Estimates, from a fitted model

ML-estimated elastic constant C12 [GPa]:
Mo₃Sb₆.₁₉Te₀.₈₁, 75
PdB₂, 192
Si₀.₉₅Ge₀.₀₅O₂.₀₅₆H₀.₁₁₂ [P4₂/mnm, tetragonal], 117
NbP₂ (niobium diphosphide), 70
Pd₂LaB₂C [I4/mmm, tetragonal], 149
SeF6, 3.35
Rb4GeI6, 6.5
NiCoPt, 160
B₀.₈₅Ga₀.₁₅P, 71
BaZn(CO3)2, 68
Pb₃Ta₂ZnO₉, 90
Mn4B6O13, 133
La0.83Er0.17Mn2, 24.3
cubic hafnium diphosphate [Pa-3, cubic], 83
Nb₀.₉B₀.₁, 132
Ho₀.₄La₀.₆Mn, 23.6
PdCo₂O₄, 180
SBr6, 5.5
V₀.₂Ir₀.₈, 206
CsKCl2, 7.9
SbF5, 6.3
Bi₅Tm₃O₁₂, 38.5
Mn0.98Mg0.007Cu0.003Ca0.01CO3, 96
Ti₅SiSb₂, 85